Al2SeF4 (space group Cmcm) by ML-r2SCAN+rVV10 => bulk modulus 61 GPa
BiYBa (space group P31) by ML-r2SCAN+rVV10 => bulk modulus 34 GPa
ScRu6Ge4 (space group P-6m2) by ML-r2SCAN meta-GGA => bulk modulus 216 GPa
Pd8YNi3Bi2 (space group R-3m) by ML-r2SCAN+U => bulk modulus 134 GPa
SnAlNi4Mn2 (space group R-3m) by ML-r2SCAN meta-GGA => bulk modulus 159 GPa
AlPt6Ni2 (space group P42/mnm) by ML-r2SCAN meta-GGA => bulk modulus 242 GPa
CrRu11B8 (space group P2/m) by ML-r2SCAN meta-GGA => bulk modulus 300 GPa
Fe5V3BaB15 (space group Amm2) by ML-r2SCAN meta-GGA => bulk modulus 183 GPa
V2TiS4 (space group R-3) by ML-r2SCAN meta-GGA => bulk modulus 81 GPa
Hf4ZnSi (space group C2/m) by ML-r2SCAN meta-GGA => bulk modulus 128 GPa
Ge3BiTeCl4 (space group Cm) by ML-r2SCAN+rVV10 => bulk modulus 16 GPa
SnCu4Sr3S16 (space group R-3) by ML-r2SCAN meta-GGA => bulk modulus 49 GPa